Output of a DFT surrogate for materials that may not exist

Q: What does ML-HSE06 give for K₂N₂O₅ in P1, No. 1?
A: The clamped-ion dielectric permittivity ε(∞) is 2.09.

Q: What does ML-HSE06 give for the magnesium palladium oxide Mg₄PdO₆ in R-3c, No. 167?
A: The clamped-ion dielectric permittivity ε(∞) is 4.13.

Task: estimate the ML-r2SCAN result for Ge₇B₈Mn₈SnO₃₂ in Fmm2, No. 42.
Answer: electronic part of the relative permittivity at the r²SCAN level 3.78

Task: estimate the ML-HSE06 result for CaCoF6 in C2/c.
Answer: clamped-ion dielectric permittivity ε(∞) 2.51

Q: What does ML-HSE06 give for the thulium lutetium oxide TmLu₅O₁₂ in P1, No. 1?
A: The clamped-ion dielectric permittivity ε(∞) is 3.68.

Task: estimate the ML-HSE06, on the structure from r2SCAN+U result for CoMn₅SrAsO₁₃ in P-1, No. 2.
Answer: clamped-ion dielectric permittivity ε(∞) 4.84

Task: estimate the ML-r2SCAN result for AlGaH₄SeSICl₅ in P1, No. 1.
Answer: electronic part of the relative permittivity at the r²SCAN level 2.90

Task: estimate the ML-HSE06 result for the mercury phosphide HgP₄ in P2₁/c, No. 14.
Answer: clamped-ion dielectric permittivity ε(∞) 11.6